Estimated by a model fitted to DFT

* cubic Rh(100) on top of cubic BeSe(110): ML-r2SCAN+rVV10 (remark: this method failed a lab check: work of separation) interfacial work of separation 2 J/m²
* trigonal PtSe2(0001) on top of hexagonal SrAg5(11-21): ML-r2SCAN+rVV10 interfacial work of separation 1 J/m²
* hexagonal Nb3S4(10-10) on top of monoclinic MgV2O6(001): ML-r2SCAN+rVV10 (remark: this method failed a lab check: work of separation) interfacial work of separation 1.7 J/m²
* hexagonal Ho(0001) on top of trigonal Mg3Nb6O11(0001): ML-r2SCAN+rVV10 (remark: this method failed a lab check: work of separation) interfacial work of separation 2.6 J/m²
* I-42d CuInS2(101) on R-3m RbLaO2(0001): ML-r2SCAN+rVV10 interfacial work of separation 0.3 J/m²
* orthorhombic AlInN2(010) [wurtzite (10-10)] on top of rhombohedral InGaZnO4(11-20): ML-r2SCAN+rVV10 interfacial work of separation 1.6 J/m²
* cubic CaS(100) on top of cubic GeTe(110): ML-r2SCAN+rVV10 interfacial work of separation 0.5 J/m²
* orthorhombic Pd3S(001) on top of trigonal Ta2N(10-10): ML-r2SCAN+rVV10 interfacial work of separation 3.5 J/m²